Machine-learning estimates, not calculations

Crystal, Space group, Case, Method, Remark, Result
diamond-cubic Ge, -, pair made of interstitial lithium and interstitial sodium, ML-HSE06, shallow levels aren't counted, transition level ε(2+/0) measured down from the CBM 0.13 eV
rutile GeO2, P42/mnm, Sb on Ge's site next to interstitial Mn, ML-estimated HSE06, shallow levels aren't counted, transition level ε(2+/1+) measured down from the CBM 0.95 eV
corundum (Al2O3), -, pair made of beryllium substituting for aluminum and carbon substituting for oxygen, ML-predicted HSE06, shallow levels aren't counted, transition level ε(2+/1+) measured down from the CBM 5.03 eV
zinc blende AlAs, F-43m, pair made of oxygen substituting for arsenic and interstitial lithium, ML-HSE06, shallow levels aren't counted, transition level ε(2+/0) measured down from the CBM 1.32 eV
ferroelectric orthorhombic HfO2, -, pair made of lutetium substituting for hafnium and interstitial potassium, ML-predicted HSE06, shallow levels aren't counted, transition level ε(0/2-) measured down from the CBM 0.32 eV
hexagonal GaN, -, pair made of yttrium substituting for gallium and interstitial hydrogen, surrogate HSE06, shallow levels aren't counted, transition level ε(1+/1-) measured down from the CBM 0.37 eV
wurtzite ZnO, P63mc, Ni on Zn's site next to interstitial Zn, ML-estimated HSE06, shallow levels aren't counted, transition level ε(2+/1+) measured down from the CBM 0.37 eV
monoclinic ZrO2, P21/c, In on Zr's site next to Se on O's site, estimated HSE06, shallow levels aren't counted, transition level ε(5+/3+) measured down from the CBM 4.75 eV
Si2N2O, Cmc21, N on O's site next to interstitial Co, ML-predicted HSE06, shallow levels aren't counted, transition level ε(1+/0) measured down from the CBM 4.43 eV
β-Ga2O3, -, pair made of nitrogen substituting for oxygen and selenium substituting for oxygen, ML-HSE06, shallow levels aren't counted, transition level ε(4+/3+) measured down from the CBM 3.63 eV
zinc-blende GaAs, F-43m, interstitial Li next to interstitial Li, ML-estimated HSE06, shallow levels aren't counted, transition level ε(2+/0) measured down from the CBM 0.09 eV
wurtzite AlN, P63mc, Ti on Al's site next to interstitial Co, estimated HSE06, shallow levels aren't counted, transition level ε(3+/2+) measured down from the CBM 4.67 eV
cubic GaP, -, pair made of chlorine substituting for phosphorus and chlorine substituting for phosphorus, estimated HSE06, shallow levels aren't counted, transition level ε(4+/2+) measured down from the CBM 1.71 eV